formula; method; VBO (InSe − PbS) [eV]
InSe (0001) (P6_3/mmc)/PbS (110) (Fm-3m) heterojunction; ML-r2SCAN+rVV10 with HSE06 band edges; -1.1